{"compound": "crystalline AlTc on amorphous ZrO2", "method": "ML-DFT (r2SCAN)", "remark": "a learned potential made the glass", "work of separation with slabs frozen at the interface geometry [J m⁻²]": 2.59}
{"compound": "amorphous HfO2–GaW interface", "method": "ML-DFT (r2SCAN)", "remark": "a learned potential made the glass", "work of separation with slabs frozen at the interface geometry [J m⁻²]": 0.92}
{"compound": "SrZr on amorphous ZrO2 with 7 O/nm² between them", "method": "ML-DFT (r2SCAN)", "remark": "a learned potential made the glass", "work of separation with slabs frozen at the interface geometry [J m⁻²]": 3.31}
{"compound": "amorphous ZrO2–VPb interface", "method": "ML-DFT (r2SCAN)", "remark": "a learned potential made the glass", "work of separation with slabs frozen at the interface geometry [J m⁻²]": 0.57}
{"compound": "crystalline LuCd on amorphous Al2O3", "method": "ML-DFT (r2SCAN)", "remark": "a learned potential made the glass", "work of separation with slabs frozen at the interface geometry [J m⁻²]": 3.32}
{"compound": "largely disordered LaMg on amorphous HfO2 with 4.5 O/nm² between them", "method": "ML-DFT (r2SCAN)", "remark": "a learned potential made the glass", "work of separation with slabs frozen at the interface geometry [J m⁻²]": 3.41}
{"compound": "amorphous HfSiO4–crystalline CdTiC2 interface", "method": "ML-DFT (r2SCAN)", "remark": "a learned potential made the glass", "work of separation with slabs frozen at the interface geometry [J m⁻²]": 1.27}
{"compound": "amorphous ZrO2–crystalline TaNb interface, with 7 O/nm² at the interface", "method": "ML-DFT (r2SCAN)", "remark": "a learned potential made the glass", "work of separation with slabs frozen at the interface geometry [J m⁻²]": 2.76}
{"compound": "amorphous SiO2–Lu3Be interface", "method": "ML-DFT (r2SCAN)", "remark": "a learned potential made the glass", "work of separation with slabs frozen at the interface geometry [J m⁻²]": 3.59}
{"compound": "largely disordered CdZr on amorphous HfSiO4 with 7 O/nm² between them", "method": "ML-DFT (r2SCAN)", "remark": "a learned potential made the glass", "work of separation with slabs frozen at the interface geometry [J m⁻²]": 2.40}
{"compound": "amorphous ZrO2–CdMo interface", "method": "ML-DFT (r2SCAN)", "remark": "a learned potential made the glass", "work of separation with slabs frozen at the interface geometry [J m⁻²]": 0.79}
{"compound": "amorphous Al2O3–crystalline Ni3ZrN4 interface", "method": "ML-DFT (r2SCAN)", "remark": "a learned potential made the glass", "work of separation with slabs frozen at the interface geometry [J m⁻²]": 1.52}